# Approximate values from a learned model for known or invented materials

## C11H13N5 (space group C2/c)
ML-r2SCAN+rVV10 results
electron effective mass m*: 5 m₀

## La2MnCo2 (space group Cmce)
ML-r2SCAN results
bulk elastic modulus: 58 GPa

## AgHg$_2$AlTe$_4$ (space group I$\bar{4}$2m, #121), magnesium at the aluminum position
ML-r2SCAN+rVV10 with HSE06 band edges results
remark: further charges may be stable
(0/1−) thermodynamic transition level above the valence band edge: 0.0 eV

## ordered Hg$_{0.25}$Cd$_{0.75}$Se (space group Pmn2$_1$, #31)
ML-HSE06 results
ε$_{inf}$: 6.7